## trigonal CaMg2Bi2(10-11) on top of orthorhombic SiS2(100)
ML-r²SCAN+rVV10 with HSE06 band edges results
valence-band offset (CaMg2Bi2 minus SiS2): 3.88 eV